Crystal, Symmetry, Case, Theory, Remark, Result
L12 CoPt3(111) slab, -, -, ML-r2SCAN, -, nitrogen adsorption energy calculated with the r²SCAN functional 0.28 eV
Na8CeO6, R-3, -, ML-HSE06, -, high-frequency dielectric constant 2.88
La-Zr-Ta-O glass (cation ratio La:Zr:Ta = 51:43:6), -, -, ML-r²SCAN+rVV10, a learned potential made the glass, elastic modulus (E) 101 GPa
NbRuBe, Pmma, -, ML-r2SCAN, -, bare plasma frequency ωpl 4.26 eV
(Ti0.57Hf0.43)O2 glass, -, -, ML-r²SCAN+rVV10, a learned potential made the glass, density (d) 6.46 g/cm^3
Gd2Si3O9, P6_3/mcm, -, ML-r2SCAN, -, CBM effective mass 4.9 m0
PbPt4S8, R-3m, -, ML-r2SCAN, -, predicted bandgap energy 0.00 eV
AlSb0.4375As0.5625–Al0.5Ga0.5As0.75Sb0.25 heterointerface on InP(001), -, -, ML-HSE06 + SOC, this method failed a lab check, CBO (Al0.5Ga0.5As0.75Sb0.25 − AlAs0.5625Sb0.4375) -0.04 eV
TiTa2N5, Cm, "Ti/Ta site exchange, charge: 0", ML-r2SCAN, -, site-exchange energy for two neighboring atoms -0.37 eV
CaZnGe2AsP3, P1, -, ML-r2SCAN, -, electronic dielectric permittivity εel (r2SCAN meta-GGA) 10.4
TiRh3 on AlN(10-10), -, -, ML-r²SCAN with HSE06 band edges, this method failed a lab check, Schottky barrier to the conduction band 2.94 eV
CaBiO3, R3, -, ML-r2SCAN, -, bulk modulus B 102 GPa
LiBa4OsO4(BO3)2, I-42m, -, ML-HSE06, -, predicted bandgap energy 2.41 eV
Nb8RuCd, C2/m, -, ML-r2SCAN, -, formation energy -0.04 eV per atom
Ni3Mo2N4, R-3m, -, ML-r2SCAN, -, bulk modulus B 278 GPa
VFe2Ni15Sb4As2, I4/mmm, -, ML-r2SCAN, -, bulk modulus B 125 GPa